Quick answer: Sn2CdH2Cl2O5 has a room-temperature ML-estimated volume per atom of 15.11 Å³ per atom.